Values estimated by a neural network for known or invented materials (not calculations)

Formula	Method	Remark	Unrelaxed work of separation [J/m²]
crystalline YZrN$_2$ on an a-ZrO$_2$ substrate	ML-r2SCAN meta-GGA	a learned potential made the glass	2.64
crystalline Tc$_3$MoC$_4$ on an a-ZrO$_2$ substrate	ML-r2SCAN meta-GGA	a learned potential made the glass	1.75
Be3Ta on amorphous HfSiO4	ML-r2SCAN meta-GGA	a learned potential made the glass	2.30
Au$_3$Fe on an a-HfO$_2$ substrate	ML-r2SCAN meta-GGA	a learned potential made the glass	0.87
crystalline W$_3$Mo on an a-ZrO$_2$ substrate, with 2 O/nm² at the interface	ML-r2SCAN meta-GGA	a learned potential made the glass	3.18
CoTa on an a-ZrO$_2$ substrate, with 4.5 O/nm² at the interface	ML-r2SCAN meta-GGA	a learned potential made the glass	3.50
crystalline IrRu on an a-Al$_2$O$_3$ substrate, with 2 O/nm² at the interface	ML-r2SCAN meta-GGA	a learned potential made the glass	1.41
CoNb on an a-ZrO$_2$ substrate	ML-r2SCAN meta-GGA	a learned potential made the glass	3.09
TiPb on an a-HfSiO$_4$ substrate	ML-r2SCAN meta-GGA	a learned potential made the glass	0.46
crystalline AlTc on an a-Al$_2$O$_3$ substrate	ML-r2SCAN meta-GGA	a learned potential made the glass	2.06
Al3Zr on amorphous HfO2 with 7 O/nm² between them	ML-r2SCAN meta-GGA	a learned potential made the glass	3.06
Zn$_3$Zr on an a-Al$_2$O$_3$ substrate	ML-r2SCAN meta-GGA	a learned potential made the glass	1.20
crystalline W3Ni on amorphous HfO2	ML-r2SCAN meta-GGA	a learned potential made the glass	2.96
IrZr on amorphous Al2O3	ML-r2SCAN meta-GGA	a learned potential made the glass	2.96
Os$_3$Ti on an a-HfSiO$_4$ substrate	ML-r2SCAN meta-GGA	a learned potential made the glass	1.89
crystalline Al$_3$TaN$_4$ on an a-HfO$_2$ substrate, with 7 O/nm² at the interface	ML-r2SCAN meta-GGA	a learned potential made the glass	5.12
Sb3Pd on amorphous Al2O3	ML-r2SCAN meta-GGA	a learned potential made the glass	0.19
SnTa on amorphous Al2O3 with 4.5 O/nm² between them	ML-r2SCAN meta-GGA	a learned potential made the glass	1.64
Mg3W on amorphous HfO2	ML-r2SCAN meta-GGA	a learned potential made the glass	1.98
largely disordered Cr3Zr on amorphous HfO2	ML-r2SCAN meta-GGA	a learned potential made the glass	3.87
Re$_3$Y on an a-SiO$_2$ substrate	ML-r2SCAN meta-GGA	a learned potential made the glass	2.32
crystalline TaVN2 on amorphous HfO2	ML-r2SCAN meta-GGA	a learned potential made the glass	2.37
crystalline WIr on an a-ZrO$_2$ substrate	ML-r2SCAN meta-GGA	a learned potential made the glass	3.11
largely disordered Zr$_3$Ti on an a-SiO$_2$ substrate	ML-r2SCAN meta-GGA	a learned potential made the glass	3.59